Learned estimates of DFT results (not first-principles results).

According to ML-r2SCAN+rVV10, a neutral Bi vacancy in Ga3Bi2 in P-3m1 (Bi-rich) has an E_form of 0.77 eV.

At the ML-HSE06 with spin–orbit coupling level, a Zn0.3125Cd0.6875S0.6875Te0.3125/GaSb0.5As0.5 heterostructure, (001) orientation, at the in-plane lattice constant of GaAs0.5Sb0.5 (remark: this method failed a lab check) shows a valence band step from GaAs0.5Sb0.5 to Zn0.3125Cd0.6875S0.6875Te0.3125 of -0.90 eV.

At the ML-r2SCAN+rVV10 level, triclinic SrAg2SiTe3Se in No. 1 shows an electron effective mass of 0.34 m_e.

At the ML-r2SCAN and r2SCAN+rVV10 level, monoclinic Ba2SnC2 in No. 14 shows an electronic contribution to the dielectric constant of 9.2.

According to ML-r2SCAN meta-GGA, tetragonal AgHg2AlS4 in No. 82 has a shear modulus of 16.9 GPa.

According to ML-r2SCAN meta-GGA, GaN(0001) contacted by V2AlC has an interfacial energy of -0.12 J m-2.

According to ML-r2SCAN+rVV10, a-C–H (68 at.% C and 32 at.% H, density 1.991 g/cm³) (remark: a learned potential made the glass) has an E_form of 0.24 eV/atom.

At the ML-r2SCAN+D3 level, a-As9Ge20Si12Te59 (remark: a learned potential made the glass) shows an estimated bandgap without tail states of 1.05 eV.

According to ML-r2SCAN meta-GGA, orthorhombic SrCd2 in No. 74 has an intrinsic resistivity at 300 K of 30.2 μΩ cm.

According to ML-r2SCAN+rVV10 with HSE06 band edges, interstitial Al in monoclinic Mg5P8 in No. 12 (at the defect's most favorable μ limit) (remark: further charges may be stable) has a formation energy (EF = Eg/2) of 2.31 eV.

According to an ML model of the study of adsorption in HSE06+D4 (starting from r2SCAN's structures), the cubic Hf2GaFe3O10 (110) surface in No. 227 has an oxygen adsorption energy E_ads at the HSE06-D4 level of 2.15 eV.

According to ML-r2SCAN with HSE06's shift, amorphous Si69Zr21Y10 oxynitride with 87% N (remark: a learned potential made the glass; this method failed a lab check) has an estimated band gap energy by the Tauc method of 3.45 eV.

At the ML-r2SCAN meta-GGA level, SrAcAl3O7 in Cmm2 shows a compression modulus of 117 GPa.

At the ML-r2SCAN with HSE06 band edges level, substitutional Ge on the H site in tetragonal Na3RuH7 in No. 136 (at the defect's most favorable μ limit) (remark: further charges may be stable) shows a formation energy (EF = Eg/2) of 2.01 eV.

At the ML-r2SCAN+rVV10 with HSE06 band edges level, a rhombohedral GeSb2Te4(0001)/monoclinic InTaO4(110) stack shows a valence band step from InTaO4 to GeSb2Te4 of 3.05 eV.

According to ML-r2SCAN meta-GGA, orthorhombic Fe2Re in No. 63 has an estimated band gap of 0.00 eV.